Estimates, from a fitted model

Columns: ML-estimated static dielectric constant; ML-estimated linear thermal expansion coefficient [ppm/°C]; ML-estimated coefficient of thermal conductivity [W/(m K)]
LiMg₀.₈Zn₀.₂PO₄ | 7.3, 12.2, 2.70
IF₃ | 5.3, 35.3, 1.14
In₂.₉Yb₀.₁AsSe₃ | 13, 9.6, 1.31
CaGaFeO4 | 13, 8.1, 4.97
Sr₁₃Ga₆N₁₂H₈ | 15, 14.5, 1.98
Na₀.₀₅Li₀.₁₅SnP₂ | 26, 13.2, 2.22
LaCrTeO6 [C2/c] | 13, 6.3, 4.30
Sr₁₂Ge₁₇B₈O₅₈ | 10, 8.9, 1.98
I₀.₉₅S₀.₀₅ | 6.8, 46.1, 0.59
Li₃Mg₃TlF₁₀ | 11, 21.1, 2.21
Sm2MgO4 | 22, 10.9, 3.02
SrHf(GeO₃)₃ | 10, 2.5, 2.23
Zn₀.₈₈Fe₀.₁₂S | 10, 7.8, 4.19
Sr0.2Ba1.8SmNbO6 | 43, 8.0, 1.93
NaLaC4O8 | 7.0, 19.0, 2.06
TiMnF6 | 8, 20.2, 2.20